Crystal	Method	n-type Schottky barrier height [eV]
film of Pt3Sn(111) on Li2O(110)	ML-r2SCAN+rVV10 with HSE06 band edges	4.00
Bi(0001) on LiTaO3(10−10) (lithium niobate structure)	ML-r2SCAN+rVV10 with HSE06 band edges	1.58
Pb(111) on La2SiO5(100) (X1 oxyorthosilicate structure)	ML-r2SCAN+rVV10 with HSE06 band edges	2.72
film of NiAl(110) on LiGaO2(100)	ML-r2SCAN+rVV10 with HSE06 band edges	1.42
Ba(110) on LiCl(110) (rock salt structure)	ML-r2SCAN+rVV10 with HSE06 band edges	1.85
film of Pt3Sn(111) on MgO(001)	ML-r2SCAN+rVV10 with HSE06 band edges	4.05
film of Na(110) on β-gallia-type Ga2O3(100)	ML-r2SCAN+rVV10 with HSE06 band edges	-0.23
film of Pd(111) on Li3PO4(010)	ML-r2SCAN+rVV10 with HSE06 band edges	4.87
film of Ag(001) on MgCO3(10−14)	ML-r2SCAN+rVV10 with HSE06 band edges	2.45
film of Zn(0001) on CaF2(111)	ML-r2SCAN+rVV10 with HSE06 band edges	3.68
film of Re(0001) on KBr(001)	ML-r2SCAN+rVV10 with HSE06 band edges	2.25
Ga(010) on LiYF4(112) (scheelite structure)	ML-r2SCAN+rVV10 with HSE06 band edges	4.12